ML-r2SCAN+rVV10 gives MnAl3Te8Pb2 (P-1) an atomic volume of 32.4 Å^3/atom. ML-r²SCAN predicts that purple plague (Pnma) has a cohesive energy of 3.94 eV atom⁻¹. ML-r²SCAN predicts that Hf2Pt3Au (P4mm) has an opaque-surface solar absorptance α_sol of 54.1 %. ML-HSE06+SOC gives Al0.75In0.25P/Ga0.25Al0.75As grown on GaAs(001) an estimated Eg(In0.25Al0.75P) of 2.05 eV. ML-r²SCAN predicts that Zr3NiRu2 (P4/mmm) has a localised surface plasmon Q factor (−ε1/ε2) for 633 nm light of 0.02. ML-r²SCAN gives MgSr4S5 (P3m1) an estimated ∂Eg/∂(ln V) of 1.86 eV. ML-HSE predicts that AgTaWO6 (P-31c) has an estimated direct gap Eg^dir of 3.07 eV. ML-r²SCAN predicts that Na2Sr4Mn2Zn2Pt2O15 (C2/m) has an estimated direct-gap volume deformation potential aV of -2.41 eV. ML-r²SCAN gives ZrSc3Al2C2 (P63/mmc) a 650 nm reflectance of 50.5 %. ML-r2SCAN+rVV10 predicts that Cu3Au(111) on ScB2(10−11) (aluminium diboride structure) has an equilibrium interface separation deq of 1.90 Å. ML-HSE predicts that a Nb dopant on a Hf site in hafnium silicate (I41/amd) (remark: further charges may be stable) has a transition level ε(+1/0) measured down from the CBM of 3.75 eV. ML-r²SCAN gives YSc2P3 (P-3m1) an ε2^inter(1.5 eV) of 14.1. ML-r²SCAN predicts that La9MgSc3Ag9 (Pna21) has an average interband contribution to Im(ε) in the 800–2500 nm range of 45.5. ML-r²SCAN gives YMg17Sc3Al (P3m1) an ε2^inter(5 eV) of 2.54. ML-HSE06+SOC gives Si0.1875Ge0.8125/Si0.71875Ge0.1875Sn0.09375 on Si0.5Ge0.5(001) an estimated Eg(Si0.1875Ge0.8125) of 0.81 eV. ML-r2SCAN+rVV10 and r2SCAN predicts that Ga4I9Br3O36 (P-1) has a mean polar LO phonon energy of 50.7 meV.